# ML estimates for materials that may not exist (not calculations)

ZnSbSi2 (space group Cmcm), (041) surface by ML-r²SCAN -> workfunction 4.62 eV
LaSc2Bi2Te (space group I4/mmm) by ML-r²SCAN+D4 -> modulus of rigidity (G) 34.4 GPa
(110)-oriented Cs4HfTe4 surface (space group P-43m) by ML-r²SCAN -> surface energy 0.12 J/m²
Li2BiF5 (space group Cm), (010) surface by ML-r²SCAN -> surface energy 0.42 J/m²
ScRuNOF6 (space group Imm2) by ML-r²SCAN -> optical permittivity ε_opt 2.57
Tb2HfZn6 (space group P6/mmm) by ML-r²SCAN -> plasma frequency 4.52 eV
PtS2 monolayer/Ir(110) interface by ML-r²SCAN+rVV10 -> energy per unit area to separate the interface into unrelaxed slabs 2.30 J/m²
amorphous Sb34Si8Te42S16 by an ML model of a learned potential -> mass density 5.08 g cm⁻³
PtTe2–GaN(000-1) interface by ML-r²SCAN -> interface energy per unit area 1.52 J/m²
amorphous Sb20Se54S26 by ML-r²SCAN+D3 (remark: a learned potential made the glass) -> energy of formation -0.01 eV atom⁻¹
Co2In3 (space group P-3m1), (01-11) surface by ML-r²SCAN -> workfunction 4.23 eV
(031)-oriented Bi2Cu2ThS4 surface (space group Pbam) by ML-r²SCAN -> ionization potential (IP) 4.68 eV